These calculated values have been blurred a little, so none is exact

crystal & case & method & remark & binding energy, neutral complex from neutral partners [eV] \\
\hline
monoclinic HfO2 & Ca_Hf-Sc_Hf pair & approximate HSE06 & the host may rearrange around Ca_Hf–Sc_Hf(0); the host may rearrange around Ca_Hf(0) & 1.11 \\